Surrogate-model predictions

ML-estimated HSE06 run on wurtzite AlN, substitutional Zr on the Al site immediately neighbouring a single As atom replacing N finished: binding energy (positive if they attract) (Fermi level at the valence band's top) = -0.91 eV
surrogate HSE06 run on In0.5Ga0.5As, with In and Ga in alternate (001) planes (the real alloy is mostly random), Li_Ga-Li_In complex (remark: shallow levels aren't counted) finished: E(-1/-2) − E_VBM = 0.36 eV
surrogate HSE06 run on quartz-type GeO2, interstitial Cu next to a single Ni interstitial finished: binding energy of the pair in charge state +2 = -0.53 eV
ML-HSE06 run on HfO2 (Pca21), Mn migration by the vacancy mechanism, polar orthorhombic, on Hf's site, paired with a vacancy of Hf, charge -4 finished: migration energy = 2.69 eV
surrogate HSE06 run on rutile SnO2 (P42/mnm), complex of one K atom in place of a host Sn atom and the Ge-on-Sn substitution at nearest-neighbour separation finished: binding energy when E_F lies at the valence band's top = 0.62 eV
estimated HSE06 run on corundum (Al2O3), lanthanum atom occupying an aluminum site beside gallium at an aluminum site finished: reaction energy gain for Ga_Al(0) + La_Al(+2) → Ga_Al–La_Al(+2) = 0.18 eV
estimated HSE06 run on zinc-blende GaP, K_Ga + V_Ga complex with charge -5 finished: migration energy = 2.39 eV
estimated HSE06 run on periclase (MgO), nearest-neighbour pair of S on the O sublattice and a single O vacancy finished: binding energy with pair and constituents neutral = 0.2 eV
ML-predicted HSE06 run on crystalline InGaZnO4, with Ga and Zn ordered in rows, Ca on In's site next to Ti on Ga's site finished: binding energy with the Fermi level at the conduction band's bottom = 0.41 eV
ML-estimated HSE06 run on wurtzite GaN (P63mc), Si_Ga-W_Ga pair finished: binding energy (positive if they attract) (Fermi level at the valence band's top) = -1.43 eV
ML-estimated HSE06 run on hafnon (HfSiO4), Na_Si-Si_Hf complex (remark: shallow levels aren't counted) finished: +1/0 ionization level above the VBM = 1.22 eV
surrogate HSE06 run on wurtzite BeO (P63mc), Si-on-O substitution and Ag occupying one Be site on neighbouring sites finished: complex binding energy with E_F at the conduction band's bottom = -0.18 eV
surrogate HSE06 run on diamond-cubic Ge (Fd-3m), extra, interstitial K atom beside substitutional Al on the Ge sublattice finished: association energy for Al_Ge(-1) + K_i(+1) → Al_Ge–K_i(0) = 0.41 eV
ML-predicted HSE06 run on monoclinic ZrO2, nearest-neighbor pair of a missing Zr atom and Al in place of one Zr atom finished: binding energy (Fermi level at mid-gap) = 0.08 eV
ML-HSE06 run on alpha-quartz SiO2 (P3221), extra K atom between lattice sites directly beside the Zn-on-Si substitution finished: binding energy (positive if they attract) (Zn_Si(-1) + K_i(+1) → Zn_Si–K_i(0)) = 1.74 eV
ML-r2SCAN run on bixbyite Sc2O3, Cd(Sc) diffusing via V(Sc) in charge state -4 finished: migration energy = 2.31 eV
surrogate HSE06 run on zinc-blende InP, complex of Zr replacing an In atom and a Cu_i interstitial finished: energy gain upon Zr_In(+1) + Cu_i(+1) → Zr_In–Cu_i(+2) = -0.24 eV
ML-estimated HSE06 run on β-Ga2O3 (C2/m), complex of a germanium atom occupying a gallium site and iodine replacing an oxygen atom (remark: shallow levels aren't counted) finished: thermodynamic +4/+3 level above the valence band = 0.18 eV
ML-predicted HSE06 run on β-Si3N4 (P63/m), nearest-neighbor pair of phosphorus on the silicon site and an arsenic atom occupying a silicon site (remark: shallow levels aren't counted) finished: CBM-referenced depth of ε(-2/-4) = 0.36 eV
ML-predicted HSE06 run on HfZrO4 (Pc), interstitial Re atom [+1], ordered ferroelectric finished: kinetic barrier to long-range diffusion = 2.43 eV
estimated HSE06 run on 3C-SiC, Zn atom at an interstitial site, q = 0 finished: migration barrier = 1.57 eV
ML-predicted HSE06 run on wurtzite ZnO (P63mc), interstitial N immediately neighbouring one Ta atom in place of a host Zn atom finished: neutral complex dissociation energy = 2.32 eV
ML-r2SCAN run on Nb, interstitial N atoms, bcc finished: hopping barrier for long-range diffusion = 1.29 eV
surrogate HSE06 run on bixbyite In2O3, nearest-neighbor pair of Zn in place of one In atom and B at an In site finished: reaction energy gain for B_In(+1) + Zn_In(0) → B_In–Zn_In(+1) = 0.64 eV